Surrogate-model predictions

With ML-estimated r2SCAN+rVV10, we obtain for Ce(111) deposited on SnO(001) (litharge type) (remark: this method failed a lab check: a work of adhesion's change between two substrates) a work of separation of 0.9 J/m².
With ML-estimated r2SCAN+rVV10, we obtain for Hf(0001) deposited on PdCoO2(01−12) (delafossite type) (remark: this method has passed no lab check, and failed one on pairs that react) a work of separation of 4.26 J/m².
Calculations on a film of hcp Lu(0001) on wurtzite-stannite Cu2ZnSiS4(010) with ML-estimated r2SCAN+rVV10 (remark: this method failed a lab check: work of separation) yield a work of separation of 1.88 J/m².
Calculations on Ti(0001) deposited on HfO2(−111) (baddeleyite structure) with ML-estimated r2SCAN+rVV10 (remark: this method failed a lab check: a work of adhesion's change between two substrates) yield a work of separation of 2.55 J/m².
With ML-estimated r2SCAN+rVV10, we obtain for a film of trirutile MgSb2O6(001) on tetragonal InGaSb2(100) [zincblende (110)] a work of separation of 1.39 J/m².
Calculations on a film of hexagonal NbN(10-12) on tetragonal ZnGeAs2(100) with ML-estimated r2SCAN+rVV10 (remark: this method failed a lab check: work of separation) yield a work of separation of 3.16 J/m².
With ML-estimated r2SCAN+rVV10, we obtain for a film of tetragonal TaMoN(001) on α-W(110) a work of separation of 2.92 J/m².
Calculations on a film of A15 Cr3Si(110) on tetragonal Sn(100) with ML-estimated r2SCAN+rVV10 yield a work of separation of 3.28 J/m².